All results below come from a machine-learned surrogate that estimates what the named method would give; none is a calculation or measurement. Some random noise has been added.

Checked the surrogate HSE06 neutral binding energy (referenced to the two isolated neutral defects, positive if pairing is favoured) for a pair of adjacent defects in Ge comprising an extra Ru atom between lattice sites and Al occupying one Ge site and got 1.16 eV.
In this work, the association energy (energy released on pairing, with all species neutral) for Cl at a site normally held by Ge and one W atom in place of a host Ge atom in adjacent positions in the Ge (Fd-3m) lattice at the surrogate HSE06 level is 2.19 eV.
Here the trap binding energy (last interstitial only, all species neutral, positive if trapped) for a monovacancy with four Ga substituted in its first shell in germanium after capturing interstitial Al is given by surrogate HSE06 as about 3.6 eV.
Turning to Ni occupying one Ge site immediately neighbouring an interstitial Mo atom in germanium (remark: all defects neutral), the surrogate HSE06 defect-pair binding energy amounts to about 2.11 eV.
